Estimates, from a fitted model

// BCoS3 [Pm-3m]: ML-estimated in-plane lattice constant is 5.791 Å
Nominal ML-estimated lattice constant a of Si0.3Sn0.7 (#227): 4.536 Angstrom
La5P3H (P63/mcm) has an ML-estimated lattice constant a of 10.49 Å at room temperature.